Neural-network predictions for possibly hypothetical materials:

Sr6Bi2O11 in P1 was studied in ML-DFT-r2SCAN, where its transverse acoustic velocity equals 2.69 km s⁻¹.
Mg3Zr19Ti3Al2Zn8 in Cmcm, #63 was studied in ML-DFT-r2SCAN, where its transverse acoustic velocity equals 2.72 km s⁻¹.
Within ML-DFT-r2SCAN, HgMn(SCN)4 in I-4, #82 is found to have a transverse acoustic velocity of 1.23 km s⁻¹.
Within ML-r2SCAN+rVV10, ordered YAgTe1.5S0.5 in Cm, #8 is found to have a transverse acoustic velocity of 1.99 km s⁻¹.
Within ML-DFT-r2SCAN, ordered CuLaSe1.5S0.5 in P21, #4 is found to have a transverse acoustic velocity of 2.38 km s⁻¹.
Within ML-DFT-r2SCAN, Li2BaGeS4 in Pna21, #33 is found to have a transverse acoustic velocity of 2.50 km s⁻¹.
Within ML-r2SCAN+rVV10, NaLa3BiWS7 in P1 is found to have a transverse acoustic velocity of 2.03 km s⁻¹.
Li2SO4 in R-3, #148 was studied in ML-DFT-r2SCAN, where its transverse acoustic velocity equals 3.13 km s⁻¹.
La6RhRu2Pt in R3, #146 was studied in ML-DFT-r2SCAN, where its transverse acoustic velocity equals 1.48 km s⁻¹.
Within ML-DFT-r2SCAN, Ti2RuPt in P4/mmm, #123 is found to have a transverse acoustic velocity of 2.48 km s⁻¹.
Within ML-DFT-r2SCAN, LiP3 in P1 is found to have a transverse acoustic velocity of 3.10 km s⁻¹.
NaMgInSe3 in Cm, #8 was studied in ML-r2SCAN+rVV10, where its transverse acoustic velocity equals 1.72 km s⁻¹.